{"formula": "Ca2B6O11", "sg": "P4bm", "xc": "ML-DFT-r2SCAN", "electronic permittivity by r2SCAN": 2.79}
{"formula": "BaSn2O5", "sg": "P-1", "xc": "ML-DFT-HSE06", "electronic permittivity": 3.69}
{"formula": "ThCrS6", "sg": "Pm", "xc": "ML-DFT-r2SCAN", "electronic permittivity by r2SCAN": 7.38}
{"formula": "C14H10FNOS", "sg": "P-1", "xc": "ML-DFT-HSE06", "electronic permittivity": 3.07}